According to ML-GW (G0W0@r²SCAN), Rb3Ca2F7 (P-1, No. 2) has a predicted electronic band gap of 10.68 eV. According to an ML model of an optimally tuned hybrid with spin-orbit coupling, Sr4Y4V2PdO16 (Cc, No. 9) has a predicted electronic band gap of 3.58 eV. According to ML-HSE06, RbAgZrSeS2 (P21/m) has a predicted electronic band gap of 1.25 eV. According to ML-HSE06, Se3V2O9 (C2/c, No. 15) has a predicted electronic band gap of 3.29 eV. At the ML-HSE06 level, KAgThF6 (P312) shows a predicted electronic band gap of 5.19 eV. At the ML-HSE06 level, C4H10B2O2 (Pnma, No. 62) shows a predicted electronic band gap of 7.18 eV. At the ML-HSE06 level, CoMo6Se8 (R-3) shows a predicted electronic band gap of 0.00 eV. At the ML-HSE06 level, CaCuIrO5 (P1) shows a predicted electronic band gap of 1.14 eV. At the ML-DD-r²SCANH with spin-orbit coupling level, CsAlSi3P4 (P21/m) shows a predicted electronic band gap of 2.20 eV. According to ML-HSE06, Ga4Br3At (Cmm2, No. 35) has a predicted electronic band gap of 1.79 eV. According to ML-HSE06, SiICl2 (C2/m, No. 12) has a predicted electronic band gap of 4.86 eV. At the ML-HSE06 level, K3CsBr4 (P21) shows a predicted electronic band gap of 5.54 eV. According to ML-HSE06, NaSbSe (P2_13, No. 198) has a predicted electronic band gap of 1.61 eV. According to ML-HSE06, Cu2NiO3 (P4/mmm, No. 123) has a predicted electronic band gap of 2.05 eV. At the ML-HSE06 level, YScTi2Al2O10 (P-1) shows a predicted electronic band gap of 4.80 eV. According to ML-HSE06, RuRh2 (R-3m) has a predicted electronic band gap of 0.00 eV.